These calculated values have been blurred a little, so none is exact.

According to approximate DFT (r2SCAN), the upper bound for the barrier height of long-range 3-D migration for Ge migration by the vacancy mechanism in ZrO2 (P21/c, monoclinic, on Zr's site, paired with a vacancy of Zr, charge -4) equals about 3.44 eV.
With the approximate HSE06+SOC functional, the barrier height for holes going from Cd0.9375Mg0.0625Te to Hg0.25Mg0.75Te for the Mg0.0625Cd0.9375Te–Mg0.75Hg0.25Te heterointerface, (001) orientation, at the in-plane lattice constant of MgTe works out to 0.5 eV.
The short answer is that the approximate r²SCAN+rVV10 with HSE06 band edges barrier height for holes going from SrMg2N2 to Xe for a film of SrMg2N2(0001) [P-3m1] on Xe(100) [Fm-3m] is about 4.5 eV.
Approximate r²SCAN (Ansatz, on VASP's structure) puts the dopant segregation energy referenced to the bulk for P_Si at the a-Co0.50Si0.50/Si contact (sample 1, plane 2, site 2, neighbours: 1 Co, 4 Si) at about -0.6 eV.
[approximate DFT (r2SCAN)] The ΔE vs. main interface site (Ga site, GaN atomic layer 1) for Zn_Ga or Zn_In at the In0.25Ga0.75N/GaN(0001) interface (2.85×10¹⁴ atoms/cm²) is 0.05 eV.
